Surrogate-model predictions (not simulated directly).

With ML-r2SCAN meta-GGA, we obtain for a SrTiF₆(001) slab (I4/m, no. 87) an ionization potential (IP) of 9.7 eV.

With ML-r2SCAN+rVV10 with HSE06 band edges, we obtain for a magnesium self-interstitial in MgCrRhS₄ (Imma, no. 74) (in the growth that favours it most) (remark: further charges may be stable) a defect formation energy at mid-gap of 2.3 eV.

Calculations on V2CoSc6 (R3m) with ML-r2SCAN meta-GGA yield an E_form of 0.0 eV atom⁻¹.

With ML-r2SCAN+rVV10, we obtain for glassy (WO₃)₀.₉₄₂(Al₂O₃)₀.₀₅₈ (remark: a learned potential made the glass) a ΔE_f of -2.3 eV atom⁻¹.

Calculations on WBe on amorphous HfO2 with ML-r2SCAN meta-GGA (remark: a learned potential made the glass) yield a work of separation W_sep without relaxation of 3.1 J m⁻².

Calculations on Cs₂AsBr₅ (I4mm, no. 107) with ML-r2SCAN+rVV10 yield an E_form of -1.3 eV atom⁻¹.

With ML-r2SCAN+rVV10, we obtain for bilayer MgNiTe4 (remark: this method failed a lab check) a separation energy per unit area of 0.42 J m⁻².

With ML-DD-r2SCANH with spin-orbit coupling, we obtain for YAsP4 (P21/m) an estimated bandgap energy of 0.8 eV.

Calculations on Pnma Sb2S3(100) on I-42d CuGaS2(110) with ML-r2SCAN+rVV10 with HSE06 band edges yield a valence band offset ΔE_v (positive if lower in CuGaS₂) of -0.7 eV.

With ML-DFT (PBEsol), we obtain for the (10-2) surface of GdHfTaO6 (P21/c) an ionization potential (IP) of 6.7 eV.

Calculations on SrSnO₃(001) with a Bi(01-12) overlayer with ML-r2SCAN+rVV10 with HSE06 band edges (remark: this method failed a lab check) yield a φ_Bn of 0.4 eV.

Calculations on LiCrGe₂O₆ (C2/c, no. 15) with ML-r2SCAN+U and HSE06 yield a low-frequency dielectric constant of 9.

With ML-r2SCAN+U, we obtain for BaY2CoO5 (P21/c) a hole mass of 15 mₑ.

With ML-r2SCAN meta-GGA, we obtain for Si₃Se (Cmcm, no. 63) an electron effective mass m* of 0.3 mₑ.

With ML-r2SCAN meta-GGA, we obtain for Lu₂IrRhSe₂O₁₁ (C2/m, no. 12) a hole mass of 4 mₑ.

With ML-r2SCAN+rVV10, we obtain for Sn₃₀H₃₂Cl₂Mg₂N₆O₂Ir₂ (C2/m, no. 12) a modulus of rigidity (G) of 9 GPa.

With ML-r2SCAN meta-GGA, we obtain for the (101) surface of Ba6Pd8S15 (I4/m) a surface energy per unit area of 0.6 J m⁻².

Calculations on TaCr₂ in contact with InP(001) with ML-r2SCAN meta-GGA yield an interface energy per unit area of 0.5 J m⁻².

Calculations on glassy Si₀.₅₂Y₀.₃₂La₀.₁₂Ti₀.₀₄O₁.₀₈₃N₀.₄₆₄ with ML-HSE06 hybrid DFT (remark: a learned potential made the glass) yield an estimated band gap including tail states of 3.9 eV.

With ML-r2SCAN meta-GGA, we obtain for Ti₂Ir₉Zn (P4/mmm, no. 123) a bulk modulus K of 304 GPa.

Calculations on glassy Ge₂Sb₂₀Se₇₈ with ML-r2SCAN+rVV10 (remark: a learned potential made the glass) yield a ΔE_f of 0.0 eV atom⁻¹.

With ML-DFT (PBEsol), we obtain for a LiNiB(10-10) slab (P-3, no. 147) a surface energy per unit area of 1.2 J m⁻².

With ML-r2SCAN meta-GGA, we obtain for NbNi₃ in contact with ZnTe(001) an interface energy per unit area of 1.2 J m⁻².

With ML-r2SCAN with hybrid band edges, we obtain for amorphous Y0.7Mg0.3O1.35 on monolayer MoSe2 (remark: a learned potential made the glass; this method failed a lab check) a conduction band discontinuity (Y₀.₇Mg₀.₃O₁.₃₅ relative to MoSe₂) of 3.0 eV.

With ML-DFT (PBEsol), we obtain for TiNbMo2P2 (R3m) a bulk resistivity at room temperature of 34 μΩ-cm.

With ML-RPBE, we obtain for the (20-1) surface of Hf3Ti2Ga2Os2 (C2/m) a CO adsorption energy (RPBE) of -2.2 eV.

With ML-r2SCAN with hybrid band edges, we obtain for a GaN channel with an a-InNbO₄ dielectric (remark: a learned potential made the glass; this method failed a lab check) a conduction band discontinuity (InNbO₄ relative to GaN) of 0.3 eV.

With ML-r2SCAN+rVV10 with HSE06 band edges, we obtain for orthorhombic SrZrO₃(001) deposited on Sc₂O₃(110) a valence band offset ΔE_v (positive if lower in Sc₂O₃) of -0.1 eV.

With ML-r2SCAN+rVV10 with HSE06 band edges, we obtain for Sn(100) on YF3(010) (β-YF3 structure) a φ_Bn of 3.7 eV.

With ML-r2SCAN+rVV10 with HSE06 band edges, we obtain for BiOBr monolayer on a PtTe₂ electrode (remark: this method failed a lab check) a φ_Bn of -0.3 eV.

Calculations on CuMnAsO₆ (P4₂nm, no. 102) with ML-r2SCAN+U yield an electron effective mass m* of 1.6 mₑ.

Calculations on Rb2CoSe2 (P1) with ML-r2SCAN+rVV10 (remark: without LO-TO splitting) yield a highest-frequency Γ mode without LO–TO splitting of 240 cm-1.